Learned estimates of DFT results for possibly hypothetical materials:

ML-r2SCAN+rVV10 predicts that a Re (0001) contact to 1L PtSe$_2$ has an unrelaxed work of separation W$_{sep}$ of 1.74 J/m2.
ML-r2SCAN+rVV10 predicts that a TiS$_2$ contact to 1L PtS$_2$ has an unrelaxed work of separation W$_{sep}$ of 0.26 J/m2.
ML-r2SCAN+rVV10 gives an As (01$\bar{1}$2) contact to 1L BiOBr an unrelaxed work of separation W$_{sep}$ of 0.27 J/m2.
ML-r2SCAN+rVV10 gives a Re (10$\bar{1}$0) contact to 1L TiS$_3$ an unrelaxed work of separation W$_{sep}$ of 5.09 J/m2.
ML-r2SCAN+rVV10 gives a Pt$_3$Sn (111) contact to 1L h-BN an unrelaxed work of separation W$_{sep}$ of 0.42 J/m2.
ML-r2SCAN+rVV10 gives a NbN (100) contact to 1L BiOI an unrelaxed work of separation W$_{sep}$ of 0.69 J/m2.
ML-r2SCAN+rVV10 predicts that an Al (110) contact to 1L BiOBr has an unrelaxed work of separation W$_{sep}$ of 0.31 J/m2.
ML-r2SCAN+rVV10 gives an Au (100) contact to 1L PbI$_2$ an unrelaxed work of separation W$_{sep}$ of 0.44 J/m2.
ML-r2SCAN+rVV10 gives a CoSi$_2$ (110) contact to 1L GeS an unrelaxed work of separation W$_{sep}$ of 1.81 J/m2.
ML-r2SCAN+rVV10 gives monolayer ZrS3 on ZrN(100) an unrelaxed work of separation W$_{sep}$ of 2.98 J/m2.
ML-r2SCAN+rVV10 predicts that a NiAl (110) contact to 1L TiS$_3$ has an unrelaxed work of separation W$_{sep}$ of 1.10 J/m2.
ML-r2SCAN+rVV10 predicts that monolayer PdSe2 on Nb2CS2 has an unrelaxed work of separation W$_{sep}$ of 0.31 J/m2.
ML-r2SCAN+rVV10 predicts that a TiTe$_2$ contact to 1L Sb$_2$Te$_3$ has an unrelaxed work of separation W$_{sep}$ of 0.26 J/m2.
ML-r2SCAN+rVV10 gives a Hf (10$\bar{1}$0) contact to 1L phosphorene an unrelaxed work of separation W$_{sep}$ of 5.69 J/m2.
ML-r2SCAN+rVV10 predicts that a CoSi$_2$ (110) contact to 1L ZrSe$_2$ has an unrelaxed work of separation W$_{sep}$ of 0.76 J/m2.
ML-r2SCAN+rVV10 predicts that monolayer HfSe2 on Ni(111) has an unrelaxed work of separation W$_{sep}$ of 1.13 J/m2.